- SrZrP2 (space group I4_1/amd): ML-r²SCAN estimated band gap 0.00 eV
- Zr7TiO16 (space group P-4m2): ML-r²SCAN (remark: without LO-TO splitting) highest zone-center phonon frequency 745 cm-1
- La4Al2O9 (space group Cmcm): ML-r²SCAN hole mass 6.1 m_e
- RbHfF5 (space group Cmce), Ba on Rb's site: ML-r2SCAN with HSE06 band edges (remark: further charges may be stable) transition level above valence band (+1/0) 7.84 eV
- BaInF5 (space group P2_12_12_1): ML-HSE electronic permittivity 2.32
- RhSbBa (space group Fmmm): ML-PBEsol with spin–orbit coupling phonon-limited resistivity at 300 K 94 μΩ cm
- Ba in Ta at 900 K: ML-r²SCAN free energy of segregation to grain boundaries -1.66 eV
- RuAl (110)/lithium niobate-type LiNbO3 (11−20) interface: ML-r2SCAN+rVV10 with HSE06 band edges electron barrier 1.06 eV